Machine-learning estimates, not calculations

With ML-estimated HSE06, we obtain for substitutional C on the N site neighboring interstitial N ($\mathrm{C_{N}}$–$\mathrm{N_{i}}$) in wurtzite aluminum nitride (remark: shallow levels aren't counted) an E(3+/2+) - E$_{VBM}$ of 0.46 eV.

With surrogate HSE06, we obtain for substitutional Al on the Ga site neighboring substitutional P on the O site (AlGa–PO) in monoclinic gallium(III) oxide (remark: shallow levels aren't counted) an E(5+/3+) - E$_{VBM}$ of 1.42 eV.

Calculations on substitutional Y on the Ga site neighboring substitutional Zn on the Ga site (YGa–ZnGa) in α-gallium(III) nitride with estimated HSE06 (remark: shallow levels aren't counted) yield an acceptor ionization energy (0/-) of 0.4 eV.

Calculations on substitutional Hf on the Mg site neighboring interstitial O ($\mathrm{Hf_{Mg}}$–$\mathrm{O_{i}}$) in cubic MgO (magnesia) (space group Fm$\bar{3}$m) with ML-estimated HSE06 (remark: shallow levels aren't counted) yield an E(2+/0) - E$_{VBM}$ of 3.34 eV.

Calculations on substitutional Na on the Sn site neighboring substitutional Sc on the Sn site (NaSn–ScSn) in rutile stannic oxide (space group P4$_{2}$/mnm) with estimated HSE06 (remark: shallow levels aren't counted) yield an E(2-/3-) - E$_{VBM}$ of 1.87 eV.

Calculations on substitutional Li on the Al site neighboring substitutional Na on the Al site (LiAl–NaAl) in α-aluminum oxide (space group R$\bar{3}$c) with ML-predicted HSE06 (remark: shallow levels aren't counted) yield an E(3-/4-) - E$_{VBM}$ of 3.04 eV.

Calculations on substitutional Ga on the O site neighboring substitutional Si on the In site (GaO–SiIn) in cubic indium(III) oxide with ML-predicted HSE06 (remark: shallow levels aren't counted) yield an E(2+/0) - E$_{VBM}$ of 2.02 eV.

With surrogate HSE06, we obtain for Mn on In's site next to Ti on In's site in zinc-blende InP (space group F-43m) (remark: shallow levels aren't counted) an E(+/0) - E$_{VBM}$ of 0.22 eV.

With estimated HSE06, we obtain for a vacancy of Ga next to a vacancy of In in InGaZnO4 (space group P2/m) (an ordered alloy) (remark: shallow levels aren't counted) an E(0/2-) - E$_{VBM}$ of 1.48 eV.

Calculations on substitutional Ba on the Zr site neighboring substitutional La on the Zr site (BaZr–LaZr) in baddeleyite (zirconium dioxide) with ML-estimated HSE06 (remark: shallow levels aren't counted) yield an E(+/0) - E$_{VBM}$ of 0.5 eV.

With ML-HSE06, we obtain for substitutional Ba on the Mo site neighboring substitutional Mg on the Mo site (BaMo–MgMo) in 2H-molybdenum disulphide (space group P6$_{3}$/mmc) (remark: shallow levels aren't counted) an acceptor ionization energy (0/-) of 0.59 eV.

Calculations on Li on Si's site next to interstitial F in α-quartz SiO2 (space group P3221) with surrogate HSE06 (remark: shallow levels aren't counted) yield an E(+/0) - E$_{VBM}$ of 1.1 eV.

With ML-estimated HSE06, we obtain for B on Hf's site next to a vacancy of O in monoclinic HfO2 (space group P21/c) (remark: shallow levels aren't counted) an E(-/2-) - E$_{VBM}$ of 5.06 eV.

With ML-HSE06, we obtain for substitutional Cd on the Zr site neighboring substitutional Mo on the Si site (CdZr–MoSi) in zircon-type ZrSiO$_{4}$ (remark: shallow levels aren't counted) an E(+/0) - E$_{VBM}$ of 0.55 eV.

With ML-estimated HSE06, we obtain for substitutional Sn on the Si site neighboring interstitial Si ($\mathrm{Sn_{Si}}$–$\mathrm{Si_{i}}$) in β-silicon nitride (remark: shallow levels aren't counted) an E(2+/0) - E$_{VBM}$ of 2.23 eV.

Calculations on substitutional As on the Ti site neighboring substitutional Sc on the Ti site (AsTi–ScTi) in anatase titania (space group I4$_{1}$/amd) with estimated HSE06 (remark: shallow levels aren't counted) yield an E(2+/+) - E$_{VBM}$ of 0.73 eV.

With ML-estimated HSE06, we obtain for Al on Si's site next to Ga on Hf's site in HfSiO4 (space group I41/amd) (remark: shallow levels aren't counted) an acceptor ionization energy (0/-) of 1.08 eV.

Calculations on substitutional C on the O site neighboring the C interstitial ($\mathrm{C_{O}}$–$\mathrm{C_{i}}$) in wurtzite zinc(II) oxide with surrogate HSE06 (remark: shallow levels aren't counted) yield an E(+/0) - E$_{VBM}$ of 2.13 eV.

Calculations on a Ge-vacancy complex (GeC–VC) in cubic C (carbon) (space group Fd$\bar{3}$m) with estimated HSE06 (remark: shallow levels aren't counted) yield an acceptor ionization energy (0/-) of 1.85 eV.

With surrogate HSE06, we obtain for substitutional N on the O site neighboring the Cu interstitial ($\mathrm{N_{O}}$–$\mathrm{Cu_{i}}$) in rutile germania (remark: shallow levels aren't counted) an E(+/0) - E$_{VBM}$ of 2.22 eV.

Calculations on a vacancy of Si next to interstitial N in diamond cubic Si (space group Fd-3m) with ML-HSE06 (remark: shallow levels aren't counted) yield an acceptor ionization energy (0/-) of 0.78 eV.

With ML-predicted HSE06, we obtain for substitutional In on the Ga site neighboring substitutional Na on the Ga site (InGa–NaGa) in cubic gallium(III) phosphide (remark: shallow levels aren't counted) an acceptor ionization energy (0/-) of 0.26 eV.

Calculations on substitutional N on the Si site neighboring the H interstitial ($\mathrm{N_{Si}}$–$\mathrm{H_{i}}$) in 4H-silicon carbide (space group P6$_{3}$mc) with ML-predicted HSE06 (remark: shallow levels aren't counted) yield an acceptor ionization energy (0/-) of 2.93 eV.

With estimated HSE06, we obtain for a Li-vacancy complex (LiGe–VGe) in diamond-cubic germanium (space group Fd$\bar{3}$m) (remark: shallow levels aren't counted) an E(2-/3-) - E$_{VBM}$ of 0.56 eV.